compound & theory & remark & n-type Schottky barrier [eV] \\
\hline
ThP(100) on a monoclinic ZrO$_2$(111) substrate & ML-r²SCAN+rVV10 with HSE06 band edges & this method failed a lab check & 0.67 \\
Pnma NiGe(101) on C2/m Zn2V2O7(110), fit 2 & ML-r²SCAN+rVV10 with HSE06 band edges & this method failed a lab check & 0.38 \\
Sm(0001) on an AgGaS$_2$(110) substrate, fit 4 & ML-r²SCAN+rVV10 with HSE06 band edges & this method failed a lab check; 4f levels left out & 0.37 \\
Ti$_3$SiC$_2$(0001) on a Bi$_4$Te$_3$(01$\bar{1}$5) substrate & ML-r²SCAN+rVV10 with HSE06 band edges & this method failed a lab check & -0.12 \\
Fm-3m ZrN(100) on Pm-3m BaZrO3(100) & ML-r²SCAN+rVV10 with HSE06 band edges & this method failed a lab check & 0.23 \\
Fm-3m VN(100) on Pnnm CaCl2(110) & ML-r²SCAN+rVV10 with HSE06 band edges & this method failed a lab check & 2.25 \\
Pm-3m NiAl(111) on R-3 CaPtF6(01-12) & ML-r²SCAN+rVV10 with HSE06 band edges & this method failed a lab check & 1.19 \\
R-3m Pt2Te3(0001) on P4/nmm LaSF(001) & ML-r²SCAN+rVV10 with HSE06 band edges & this method failed a lab check & 0.23 \\
CoSi$_2$(111) on a tetragonal BaTiO$_3$(100) substrate & ML-r²SCAN+rVV10 with HSE06 band edges & this method failed a lab check & 0.14 \\
Fm-3m CoSi2(111) on P-3m1 Ba5Ta4O15(0001) & ML-r²SCAN+rVV10 with HSE06 band edges & this method failed a lab check & 2.10 \\
PrB$_6$(111) on a ferroelectric orthorhombic HfO$_2$(210) substrate & ML-r²SCAN+rVV10 with HSE06 band edges & this method failed a lab check; 4f levels left out & 1.93 \\
TaGe$_2$(0001) on a BaMg$_2$Sb$_2$(10$\bar{1}$1) substrate & ML-r²SCAN+rVV10 with HSE06 band edges & this method failed a lab check & 0.47 \\